Approximate values from a learned model for known or invented materials (not calculations):

[ML-r²SCAN] amorphous SiO2/HfO2 with an oxide layer of Ho, at 3.6×10¹⁴ cations/cm² (remark: a learned potential made the glass; this method failed a lab check; the HfO2 is largely crystalline): threshold voltage shift = -0.34 V
[ML-r²SCAN] a-SiO2/a-HfO2 (oxide layer: 75% Al + 25% Hg) (remark: a learned potential made the glass; this method failed a lab check; the HfO2 is largely crystalline): threshold voltage shift = -0.34 V
[ML-r²SCAN] a-SiO2/a-HfO2 (oxide layer: 75% Al + 25% Ga) (remark: a learned potential made the glass; this method failed a lab check; the HfO2 is largely crystalline): threshold voltage shift = 0.20 V
[ML-r²SCAN] a-SiO2/a-HfO2 (oxide layer: 50% Rb + 50% Nd) (remark: a learned potential made the glass; this method failed a lab check; the HfO2 is largely crystalline): threshold voltage shift = -1.31 V
[ML-r²SCAN] a-SiO2/a-HfO2 (oxide layer: 50% Ag + 50% Y) (remark: a learned potential made the glass; this method failed a lab check; the HfO2 is largely crystalline): threshold voltage shift = -0.85 V
[ML-r²SCAN] amorphous SiO2/HfO2 with an oxide layer of 50% Pb and 50% Sr (remark: a learned potential made the glass; this method failed a lab check; the HfO2 is largely crystalline): threshold voltage shift = -1.10 V
[ML-r²SCAN] amorphous SiO2/HfO2 with an oxide layer of 50% B and 50% Nb, at 10.9×10¹⁴ cations/cm² (remark: a learned potential made the glass; this method failed a lab check; the HfO2 is largely crystalline): threshold voltage shift = -0.19 V
[ML-r²SCAN] amorphous SiO2/HfO2 with an oxide layer of 50% Be and 50% Gd (remark: a learned potential made the glass; this method failed a lab check; the HfO2 is largely crystalline): threshold voltage shift = -0.23 V
[ML-r²SCAN] a-SiO2/a-HfO2 (oxide layer: 50% Po + 50% Nb) (remark: a learned potential made the glass; this method failed a lab check; the HfO2 is largely crystalline): threshold voltage shift = -0.79 V
[ML-r²SCAN] a-SiO2/a-HfO2 (oxide layer: 50% In + 50% Sn) (remark: a learned potential made the glass; this method failed a lab check; the HfO2 is largely crystalline): threshold voltage shift = -0.08 V
[ML-r²SCAN] a-SiO2/a-HfO2 (Ac oxide layer) (remark: a learned potential made the glass; this method failed a lab check; the HfO2 is largely crystalline): threshold voltage shift = -0.60 V
[ML-r²SCAN] a-SiO2/a-HfO2 (oxide layer: 75% Ti + 25% La) (remark: a learned potential made the glass; this method failed a lab check; the HfO2 is largely crystalline): threshold voltage shift = -0.22 V